Surrogate-model predictions

ML-HSE06 predicts that the Al_{In}–Ca_{Ga} center in monoclinic InGaZnO4 (P2/m) (ordered alloy phase) (remark: shallow levels aren't counted) has a transition level below conduction band (+1/0) of 2.7 eV. surrogate HSE06 gives the Li_{Ga}–Ni_{i} center in GaAs (remark: shallow levels aren't counted) a transition level below conduction band (-1/-2) of 0.5 eV. ML-HSE06 predicts that the Si_{Ge}–Y_{Ge} center in α-quartz GeO2 (remark: shallow levels aren't counted) has a transition level below conduction band (0/-1) of 3.52 eV. estimated HSE06 predicts that the C_{O}–V_{O} center in MgO (remark: shallow levels aren't counted) has a transition level below conduction band (0/-1) of 2.29 eV.